Estimated by a model fitted to DFT

{"formula": "Ru5Si3(010) (Pbam)/Co2B(101) (I4/mcm) junction", "xc": "estimated r2SCAN+rVV10", "work of separation [J m⁻²]": 4.22}
{"formula": "Nb3Si2(110) (P4/mbm)/RuB2(110) (Pmmn) junction", "xc": "estimated r2SCAN+rVV10", "work of separation [J m⁻²]": 4.47}
{"formula": "InSb(110) (F-43m)/NiBr2(0001) (R-3m) junction", "xc": "estimated r2SCAN+rVV10", "work of separation [J m⁻²]": 0.22}
{"formula": "interface between Zn(0001) and Zr-terminated CaZrO3(010) (orthorhombic perovskite type)", "xc": "estimated r2SCAN+rVV10", "remark": "this method failed a lab check: a work of adhesion's change between two substrates", "work of separation [J m⁻²]": 0.81}